Surrogate-model predictions

With ML-estimated HSE06, we obtain for C on Se's site next to P on Se's site in 2H-WSe2 (P63/mmc) a binding energy (positive if they attract) (between neutral defects) of 0.57 eV.
With ML-HSE06, we obtain for substitutional Ti on the Al site with substitutional Sn on the Al site as its nearest neighbour in α-Al2O3 (remark: shallow levels aren't counted) a transition level above valence band (-1/-2) of 6.77 eV.
With ML-estimated HSE06, we obtain for a complex of Au in place of one Si atom and a N atom at an interstitial site in silicon (remark: shallow levels aren't counted) a +1/0 charge-state transition energy above the VBM of 0.13 eV.
With ML-predicted HSE06, we obtain for substitutional Mg on the Sn site as a nearest neighbour of the Sn vacancy in rutile SnO2 (remark: shallow levels aren't counted) a transition level above valence band (+1/0) of 0.39 eV.